Predictions of a model fitted to DFT for known or invented materials (not first-principles results):

crystal & space group & theory & shear modulus [GPa] \\
\hline
tetragonal Mg$_{2}$Rh$_{9}$Ir & #123 & ML-r²SCAN & 112 \\
CoIn2Sn & Cmcm & ML-r²SCAN & 32.1 \\
orthorhombic Sr$_{4}$ZnSi$_{2}$N$_{6}$ & #70 & ML-r²SCAN & 45.0 \\
rhombohedral Gd$_{2}$Se$_{2}$S & #166 & ML-r2SCAN+rVV10 & 17.9 \\
cubic BaU$_{4}$S$_{3}$ & #221 & ML-r²SCAN & 37.9 \\
tetragonal Na$_{2}$U$_{2}$GeO$_{8}$F$_{2}$ & #141 & ML-r²SCAN & 27.7 \\
monoclinic NH$_{4}$Tl$_{3}$Ge$_{4}$O$_{12}$ & #11 & ML-r2SCAN+rVV10 & 14.4 \\
orthorhombic ZrHf$_{5}$Zn$_{6}$ & #71 & ML-r²SCAN & 52 \\